Rough figures, taken from calculations and perturbed at random.

As for substitutional Tl on Ge or Si sites at the Ge/Si0.25Ge0.75(001) interface (incorporated dose: 1.59x10^14 at/cm2) (remark: the alloy is an ordered stand-in), the dopant energy at the interface relative to that in bulk Si0.25Ge0.75 with approximate r2SCAN comes out at -0.1 eV.
Approximate r2SCAN puts the dopant segregation energy (interface minus Si bulk) for an interfacial In_Ge or In_Si defect in the Ge/Si(001) heterostructure (incorporated dose: 1.69x10^14 at/cm2) at -0.42 eV.
Here the dopant energy at the interface relative to that in bulk InP for an interstitial copper atom at the interface of In0.5Ga0.5As grown on (001)-oriented InP (incorporated dose: 0.72x10^14 at/cm2) is given by approximate r2SCAN as -0.01 eV.
Evaluating the dopant energy at the interface relative to that in bulk GaN for O_N at the In0.25Ga0.75N/GaN(0001) interface (incorporated dose: 2.85x10^14 at/cm2) with approximate HSE06 gives -0.43 eV.
Based on approximate HSE06, the dopant segregation energy (interface minus Si bulk) for substitutional N on Ge or Si sites at the Si/Si0.75Ge0.25(001) heterointerface (incorporated dose: 1.66x10^14 at/cm2) (remark: another sort of site lies lower; the alloy is an ordered stand-in; a nearly equal site gives another shift) is estimated at about -0.15 eV.
Based on approximate HSE06, the dopant energy at the interface relative to that in bulk GaAs for Fe_Ga or Fe_In at the In0.25Ga0.75As/GaAs(001) interface (incorporated dose: 1.56x10^14 at/cm2) is estimated at -0.10 eV.
Note on Mg in place of Al or Ga at the interface of Al0.5Ga0.5As on GaAs(001) (0.78×10¹⁴ per cm²): dopant energy at the interface relative to that in bulk GaAs with approximate r2SCAN is 0.0 eV.
The entry for Ga in place of Ge or Si at the interface of Si0.75Ge0.25 on Si(001) (1.69×10¹⁴ per cm²) (remark: the alloy is an ordered stand-in) records the approximate HSE06 dopant energy at the interface relative to that in bulk Si0.75Ge0.25 as 0.00 eV.
If you need the dopant energy at the interface relative to that in bulk Si0.25Ge0.75 for Se in place of Ge or Si at the interface of Ge on Si0.25Ge0.75(001) (0.79×10¹⁴ per cm²) (remark: the alloy is an ordered stand-in), approximate r2SCAN gives -0.01 eV.
We consider interstitial lithium at the interface of germanium grown on (110)-oriented silicon (incorporated dose: 1.59x10^14 at/cm2), for which the approximate HSE06 dopant segregation energy (interface minus Si bulk) is about -0.08 eV.
For F as an interstitial at the interface of Ge on Si(110) (1.59×10¹⁴ per cm²), the approximate r2SCAN dopant segregation energy (interface minus Si bulk) is 0.06 eV.
